Values estimated by a neural network (not simulated directly)

We ran ML-r²SCAN shifted to the HSE06 gap on ErAgS2 (P2_1, No. 4) and found that its energy at which direct absorption first reaches 10 per micrometre is 3.51 eV.

When K2PuCl4F2 (C2/m) is calculated with ML-r²SCAN+rVV10 shifted to the HSE06 gap, the energy at which direct absorption first reaches 10 per micrometre is 4.54 eV.

We ran ML-r²SCAN shifted to the HSE06 gap on Ta2ZrBr4O2 (Cmc2_1, No. 36) and found that its energy at which direct absorption first reaches 10 per micrometre is 2.23 eV.

We ran ML-r²SCAN+rVV10 shifted to the HSE06 gap on NaNpBr5 (C2/c) and found that its energy at which direct absorption first reaches 10 per micrometre is 3.44 eV.

We ran ML-r²SCAN shifted to the HSE06 gap on ZrNiN2 (R-3m, No. 166) and found that its energy at which direct absorption first reaches 10 per micrometre is 2.71 eV.

We ran ML-r²SCAN+rVV10 shifted to the HSE06 gap on C22H24CoN4O4 (P-1, No. 2) and found that its energy at which direct absorption first reaches 10 per micrometre is 4.54 eV.

When Sr2H28C24Br5N4Cl5 (P2_1, No. 4) is calculated with ML-r²SCAN+rVV10 shifted to the HSE06 gap, the energy at which direct absorption first reaches 10 per micrometre is 4.64 eV.

When Pr2Al6Te13Au2 (Imm2, No. 44) is calculated with ML-r²SCAN+rVV10 shifted to the HSE06 gap, the energy at which direct absorption first reaches 10 per micrometre is 2.52 eV.

When RuAcCrO6 (P4_2nm, No. 102) is calculated with ML-r²SCAN+U shifted to the HSE06 gap, the energy at which direct absorption first reaches 10 per micrometre is 1.88 eV.

When ZnCd2Tl3F9 (P-3m1, No. 164) is calculated with ML-r²SCAN+U shifted to the HSE06 gap, the energy at which direct absorption first reaches 10 per micrometre is 5.51 eV.

We ran ML-r²SCAN shifted to the HSE06 gap on NbLi2NaO4 (I-42m, No. 121) and found that its energy at which direct absorption first reaches 10 per micrometre is 6.83 eV.

We ran ML-r²SCAN shifted to the HSE06 gap on Ag2TiAs6S12 (R3, No. 146) and found that its energy at which direct absorption first reaches 10 per micrometre is 1.88 eV.

We ran ML-r²SCAN+rVV10 shifted to the HSE06 gap on AcTl3Br2Cl6 (C2/m, No. 12) and found that its energy at which direct absorption first reaches 10 per micrometre is 4.35 eV.

When MgB2Pd2RuSe2O10 (Pbam, No. 55) is calculated with ML-r²SCAN+U shifted to the HSE06 gap, the energy at which direct absorption first reaches 10 per micrometre is 2.77 eV.

We ran ML-r²SCAN+U shifted to the HSE06 gap on RaNb3V3O12 (P-1) and found that its energy at which direct absorption first reaches 10 per micrometre is 1.40 eV.

When Ca3Li2Cl8 (C2/m, No. 12) is calculated with ML-r²SCAN+rVV10 shifted to the HSE06 gap, the energy at which direct absorption first reaches 10 per micrometre is 7.53 eV.

We ran ML-r²SCAN shifted to the HSE06 gap on Ca(BF4)2 (calcium tetrafluoroborate) (I-4, No. 82) and found that its energy at which direct absorption first reaches 10 per micrometre is 10.62 eV.

When KNiVO4 (Pnma) is calculated with ML-r²SCAN shifted to the HSE06 gap, the energy at which direct absorption first reaches 10 per micrometre is 4.40 eV.

When ErNi2ScO5 (P-1) is calculated with ML-r²SCAN+U shifted to the HSE06 gap, the energy at which direct absorption first reaches 10 per micrometre is 4.94 eV.

We ran ML-r²SCAN shifted to the HSE06 gap on VK4O4F (Cc, No. 9) and found that its energy at which direct absorption first reaches 10 per micrometre is 5.56 eV.

We ran ML-r²SCAN shifted to the HSE06 gap on ZrHf2LuN5 (Cm, No. 8) and found that its energy at which direct absorption first reaches 10 per micrometre is 2.93 eV.

We ran ML-r²SCAN+U+rVV10 shifted to the HSE06 gap on C6H8MgKN3O10 (P2/c, No. 13) and found that its energy at which direct absorption first reaches 10 per micrometre is 5.32 eV.

When In2LuK3O6 (C2/m, No. 12) is calculated with ML-r²SCAN shifted to the HSE06 gap, the energy at which direct absorption first reaches 10 per micrometre is 5.05 eV.

When BaB2H8 (I-42d, No. 122) is calculated with ML-r²SCAN shifted to the HSE06 gap, the energy at which direct absorption first reaches 10 per micrometre is 6.90 eV.